Estimated by a model fitted to DFT

Crystal	Symmetry	Case	Theory	Result
β-Ga2O3	-	complex of substitutional Hf on the Ga sublattice and Mo in place of one Ga atom	ML-HSE06	binding energy of the pair in charge state +2 -0.32 eV
ferroelectric orthorhombic HfO2	-	interstitial Be beside Cu at a Hf site	surrogate HSE06	binding energy, neutral complex from neutral partners 7.75 eV
α-Al2O3	R-3c	Ga_Al-La_Al complex	estimated HSE06	energy released by the reaction Ga_Al(0) + La_Al(+1) → Ga_Al–La_Al(+1) 0.19 eV
3C-SiC	F-43m	1NN complex of the Br_C substitutional defect with the S_C substitutional defect	estimated HSE06	binding energy for Br_C(+1) + S_C(+2) + 2 e⁻ → Br_C–S_C(+1) -0.18 eV
monoclinic ZrO2	-	As on the O sublattice immediately neighbouring one Cl atom in place of a host O atom	estimated HSE06	association energy for As_O(+1) + Cl_O(+1) → As_O–Cl_O(+2) 0.53 eV